Estimated by a model fitted to DFT

Formula, Symmetry, System, Method, Binding energy (positive if they attract) (Sr_Hf(-2) + Co_i(+3) → Sr_Hf–Co_i(+1)) [eV]
HfO₂, Pca2₁, interstitial Co neighboring a Sr-for-Hf substitution (Coᵢ–Sr_{Hf}), ML-estimated HSE06, 1.64